Rough figures, taken from calculations and perturbed at random

| Formula | Symmetry | System | Functional | Remark | Result |
|---|---|---|---|---|---|
| α-quartz SiO2 | P3221 | C on O's site next to Ga on Si's site | approximate HSE06 | C_O–Ga_Si(+3) can rearrange into a lower defect; C_O–Ga_Si(+3) may not be converged; C_O–Ga_Si(+1) has rearranged away from the named sites; C_O–Ga_Si can rearrange into a lower defect; the host may rearrange around C_O–Ga_Si(+3) | (3+/1+) thermodynamic transition level above the valence band edge 1.63 eV |
| HfO$_2$ (hafnium oxide) | Pca2$_1$ | vacancy on the O sublattice paired with an Y dopant on a Hf site | approximate HSE06 | - | (1+/0) thermodynamic transition level above the valence band edge 4.1 eV |
| wurtzite aluminum nitride | - | S dopant on a N site paired with a Mg dopant on an Al site | approximate HSE06 | - | (1+/0) thermodynamic transition level above the valence band edge 0.29 eV |